Machine-learning estimates, not calculations

Task: estimate the estimated HSE06 result for Na_int in the +1 charge state in YOF (R-3m) (rhombohedral).
Answer: migration barrier 1.57 eV

Task: estimate the estimated HSE06 result for the K_Si-V_N pair in β-Si3N4.
Answer: binding energy with the Fermi level at the conduction band's bottom -0.1 eV

Task: estimate the ML-predicted HSE06 result for an empty Zr lattice site directly beside a single Al atom replacing Zr in HfZrO4 (Pc) (an ordered alloy).
Answer: binding energy of the neutral pair 1.13 eV

Q: What does ML-HSE06 give for the 1NN complex of an interstitial Li atom with the H interstitial in polar orthorhombic HfO2?
A: The binding energy evaluated at mid-gap is -0.07 eV.

Task: estimate the ML-predicted HSE06 result for the nearest-neighbour configuration of one C atom in an interstitial position and the C-on-O substitution in θ-Al2O3 (remark: shallow levels aren't counted).
Answer: E(+2/+1) − E_VBM 2.37 eV

Task: estimate the estimated r2SCAN result for diffusing Be interstitials carrying total charge +2 in garnet Y3Al5O12.
Answer: migration barrier 0.9 eV

Task: estimate the ML-r2SCAN result for Br on interstitial sites [-1] in cuprite Cu2O.
Answer: migration barrier 0.28 eV

Task: estimate the ML-predicted r2SCAN result for F interstitial in fcc Pt.
Answer: energy barrier for diffusion (excluding formation) 1 eV

Task: estimate the ML-HSE06 result for a nearest-neighbor pair of an extra, interstitial manganese atom and hafnium in place of one indium atom in InGaZnO4 (P2/m) (an ordered alloy).
Answer: binding energy (positive if they attract) (between neutral defects) 0.11 eV

Q: What does ML-predicted r2SCAN give for P_O with a neighbouring V_O in charge state +1 in β-Ga2O3?
A: The migration barrier is 2.5 eV.

Q: What does estimated r2SCAN give for C_i(0) in GeO2 (P3121) (α-quartz)?
A: The migration barrier is 2.38 eV.

Q: What does surrogate HSE06 give for interstitially diffusing Ga, q = +1 in rutile SnO2?
A: The rate-limiting migration barrier is 0.63 eV.